Task: estimate the ML-r²SCAN+rVV10 result for amorphous Zr32.6Hf2.5O54.5N10.4 (remark: a learned potential made the glass).
Answer: E_form -3.32 eV/atom

Task: estimate the ML-r²SCAN+rVV10 result for amorphous Nb10As90 (remark: a learned potential made the glass).
Answer: E_form -0.03 eV/atom